Surrogate-model predictions

When the oxygen-sodium pair (O_C–Na_i) in diamond (carbon) is calculated with surrogate hybrid DFT (HSE06), the binding energy (positive if they attract) (O_C(-2) + Na_i(+1) → O_C–Na_i(-1)) is 5.1 eV.
When the rhenium-lithium pair (Re_Ti–Li_i) in rutile titanium(IV) oxide is calculated with ML-hybrid DFT (HSE06) (remark: shallow levels aren't counted), the transition level above valence band (+4/+3) is 2.03 eV.
When the calcium-nickel pair (Ca_Al–Ni_i) in α-aluminum(III) oxide (space group R-3c) is calculated with surrogate hybrid DFT (HSE06) (remark: shallow levels aren't counted), the transition level below conduction band (+2/+1) is 6.86 eV.
When Bi on Ge's site next to Re on Si's site in zinc-blende SiGe (space group F-43m) (an ordered alloy) is calculated with estimated hybrid DFT (HSE06) (remark: shallow levels aren't counted), the transition level above valence band (+1/0) is 0.66 eV.
When interstitial ruthenium (Ru_i) diffusion in carborundum (space group P63mc) (4H, q=+4) is calculated with ML-predicted DFT (r2SCAN), the migration barrier is 3.06 eV.
When the phosphorus-vacancy pair (P_O–Vac_Sn) in alpha-tin(II) oxide is calculated with estimated hybrid DFT (HSE06), the binding energy (positive if they attract) (P_O(-1) + v_Sn(-2) + h⁺ → P_O–v_Sn(-2)) is 0.74 eV.
When the phosphorus-zinc pair (P_N–Zn_Al) in wurtzite aluminium nitride is calculated with ML-predicted hybrid DFT (HSE06), the binding energy (positive if they attract) (P_N(0) + Zn_Al(-1) → P_N–Zn_Al(-1)) is 0.23 eV.
We ran ML-predicted hybrid DFT (HSE06) on the barium-magnesium pair (Ba_Zr–Mg_Zr) in baddeleyite (zirconium(IV) oxide) (remark: shallow levels aren't counted) and found that its transition level below conduction band (0/-2) is 3.81 eV.